Estimated by a model fitted to DFT

rhombohedral Bi₂Te₃(0001) covered by orthorhombic CaTiO₃(010); estimated r2SCAN+rVV10; interfacial work of separation: 0.37 J/m²
hexagonal LaZn₅(101̄0) covered by cubic MgAg(100); estimated r2SCAN+rVV10; interfacial work of separation: 2.26 J/m²
hexagonal Hf₂S(0001) covered by fcc Cu(111); estimated r2SCAN+rVV10; interfacial work of separation: 3.94 J/m²
tetragonal BaCu₂O₂(100) covered by hexagonal NiSb(101̄0); estimated r2SCAN+rVV10 (remark: this method failed a lab check: work of separation); interfacial work of separation: 0.87 J/m²
Fe(110)/ReB₂(112̄0) interface; estimated r2SCAN+rVV10 (remark: this method has passed no lab check, and failed one on pairs that react); interfacial work of separation: 4.84 J/m²
hexagonal Hf₂S(101̄0) covered by hexagonal Co(101̄0); estimated r2SCAN+rVV10; interfacial work of separation: 3.64 J/m²
orthorhombic Na₂PtO₂(010) covered by rutile RuO₂(100); estimated r2SCAN+rVV10 (remark: this method failed a lab check: work of separation); interfacial work of separation: 1.41 J/m²
monoclinic MoO₂(010) covered by L12 NbIr₃(111); estimated r2SCAN+rVV10; interfacial work of separation: 2.82 J/m²
Zr(0001)/HfSiO₄(100) interface; estimated r2SCAN+rVV10 (remark: this method failed a lab check: a work of adhesion's change between two substrates); interfacial work of separation: 1.73 J/m²
Cmcm CaAg(111) on P6/mmm NdGa2(10-12); estimated r2SCAN+rVV10; interfacial work of separation: 1.7 J/m²
orthorhombic RuAs₂(101) covered by L21 Co₂FeSi(100); estimated r2SCAN+rVV10 (remark: this method failed a lab check: work of separation); interfacial work of separation: 3.19 J/m²
I4/mmm In(110) on Cmc21 Ge2ON2(100); estimated r2SCAN+rVV10 (remark: this method failed a lab check: work of separation); interfacial work of separation: 2.14 J/m²
Al(001)/anatase-structured TiO₂(001) interface; estimated r2SCAN+rVV10 (remark: this method failed a lab check: a work of adhesion's change between two substrates); interfacial work of separation: 1.17 J/m²
cubic Cu₃TaSe₄(100) covered by hexagonal Nb₂AlC(0001); estimated r2SCAN+rVV10 (remark: this method failed a lab check: work of separation); interfacial work of separation: 2.26 J/m²
α-V₃S(110) covered by orthorhombic PtSi(011); estimated r2SCAN+rVV10; interfacial work of separation: 2.86 J/m²
P63/mmc Be(0001) on P3121 BaZnO2(01-12); estimated r2SCAN+rVV10 (remark: this method failed a lab check: work of separation); interfacial work of separation: 1.81 J/m²
Fd-3m HfW2(100) on Fd-3m Ge(100); estimated r2SCAN+rVV10 (remark: this method failed a lab check: work of separation); interfacial work of separation: 3.77 J/m²
orthorhombic Si₂N₂O(110) covered by cubic Fe₄N(111); estimated r2SCAN+rVV10 (remark: this method failed a lab check: work of separation); interfacial work of separation: 2.61 J/m²
L21 Co₂FeAl(100) covered by cubic TiW(100) [bcc (100)]; estimated r2SCAN+rVV10; interfacial work of separation: 4.66 J/m²
tetragonal Cu₂ZnGeSe₄(001) covered by monoclinic La₂Si₂O₇(001); estimated r2SCAN+rVV10; interfacial work of separation: 0.69 J/m²
P6222 NbSi2(0001) on P4/mmm K2PdCl4(100); estimated r2SCAN+rVV10 (remark: this method failed a lab check: work of separation); interfacial work of separation: 0.82 J/m²
rhombohedral RbLaO₂(101̄4) covered by orthorhombic CaTiO₃(010); estimated r2SCAN+rVV10; interfacial work of separation: 2.3 J/m²
Pnma Sr2Sn(100) on F-43m BeSe(110); estimated r2SCAN+rVV10; interfacial work of separation: 0.64 J/m²
trigonal SnS₂(0001) covered by cubic CoSi₂(111); estimated r2SCAN+rVV10 (remark: this method failed a lab check: work of separation); interfacial work of separation: 1.16 J/m²
P63mc CdS(10-10) on R-3m SmSI(0001); estimated r2SCAN+rVV10; interfacial work of separation: 0.23 J/m²
Co(0001) on TaN-ended Ta2N(11−21) (ε-Fe2N structure); estimated r2SCAN+rVV10 (remark: this method has passed no lab check, and failed one on pairs that react); interfacial work of separation: 4.34 J/m²
cubic ZrRh₃(100) covered by cubic ScAl₃(110); estimated r2SCAN+rVV10; interfacial work of separation: 4.74 J/m²
Mn5Si3-type Y₅Si₃(0001) covered by hcp Os(0001); estimated r2SCAN+rVV10; interfacial work of separation: 4.02 J/m²
orthorhombic PbBr₂(101) covered by cubic HfRu(110); estimated r2SCAN+rVV10 (remark: this method failed a lab check: work of separation); interfacial work of separation: 1.45 J/m²
orthorhombic Fe₃Al₂Si₄(021) covered by CsCl-type PrCd(110); estimated r2SCAN+rVV10; interfacial work of separation: 2.63 J/m²
cubic Laves phase YNi₂(111) covered by cubic NdB₆(111); estimated r2SCAN+rVV10; interfacial work of separation: 2.73 J/m²
rhombohedral La₄Ti₃O₁₂(011̄2) covered by B2 TbMg(111); estimated r2SCAN+rVV10 (remark: this method failed a lab check: work of separation); interfacial work of separation: 2.04 J/m²